Surrogate-model predictions

[estimated HSE06] θ-Al2O3 (space group C2/m), Ge_Al substitutional defect and Sr at a site normally held by Al side by side: complex binding energy with E_F at the conduction band's bottom = -0.2 eV
[estimated HSE06] rhombohedral LaAlO3, C_O-V_O complex: complex binding energy for total charge -2 = 0.34 eV
[ML-estimated HSE06] β-Ga2O3, complex of substitutional N on the O site and substitutional Te on the O site at nearest-neighbour separation: binding energy (positive if they attract) (between neutral defects) = 0.29 eV
[ML-estimated HSE06] 4H-SiC (space group P63mc), interstitial Be atom and Ge occupying one C site side by side: binding energy of the complex formed via Ge_C(0) + Be_i(0) → Ge_C–Be_i(0) = 0.31 eV
[surrogate HSE06] 2H-WS2 (space group P63/mmc), Se_S-Fe_i pair: charge-neutral pair binding energy = -0.02 eV
[surrogate HSE06] cubic BN, first-neighbour pair formed by an empty B lattice site and the Ca_B substitutional defect: binding energy (positive if they attract) (Ca_B(0) + v_B(0) → Ca_B–v_B(0)) = 3.13 eV
[estimated HSE06] HfO2 (space group Pca21), Mo on Hf's site next to Mo on Hf's site: binding energy at E_F = the host's own trapped hole's level = -0.45 eV
[ML-HSE06] litharge-type SnO, Ga on the Sn sublattice in the first coordination shell of Sr at a site normally held by Sn: pair binding energy (Ga_Sn(0) + Sr_Sn(0) → Ga_Sn–Sr_Sn(0)) = 0.1 eV
[ML-HSE06] crystalline InGaZnO4, with Ga and Zn ordered in rows, Li on Zn's site next to Y on Ga's site: binding energy for all-neutral constituents = 0.19 eV
[ML-predicted HSE06] α-quartz SiO2, As-on-Si substitution in the first coordination shell of an interstitial K atom: binding energy (positive if they attract) (As_Si(-1) + K_i(+1) → As_Si–K_i(0)) = 1.72 eV
[ML-estimated HSE06] monoclinic ZrO2, complex of strontium on the zirconium site and tungsten replacing a zirconium atom: binding energy in the neutral charge state = 4.99 eV
[estimated hybrid DFT (HSE06)] ceria (ceric oxide) (space group Fm-3m, No. 225), pair made of a vanadium interstitial defect and a substitutional carbon impurity at the oxygen site: binding energy of the complex (positive if bound) for C_O⁻¹ + vanadiumᵢ⁺² → (C_O-vanadiumᵢ)⁺¹ = 1.98 eV
[ML-estimated HSE06] diamond cubic Si (space group Fd-3m), nearest-neighbour pair of Pd occupying one Si site and the Pd-on-Si substitution: binding energy (positive if they attract) (Pd_Si(0) + Pd_Si(+1) → Pd_Si–Pd_Si(+1)) = 1.19 eV
[surrogate HSE06] 2H-WSe2, first-neighbour pair formed by an empty W lattice site and C substituting for W: binding energy (positive if they attract) (C_W(-1) + v_W(-1) → C_W–v_W(-2)) = 0.69 eV
[ML-estimated HSE06] β-Si3N4, Zn on Si's site next to a vacancy of Si: binding energy (positive if they attract) (Fermi level at the valence band's top) = 2.02 eV
[surrogate HSE06] cuprite Cu2O, one Be atom in an interstitial position paired with a single Cd atom replacing Cu at nearest-neighbour distance: pair binding energy at total charge +3 = -0.95 eV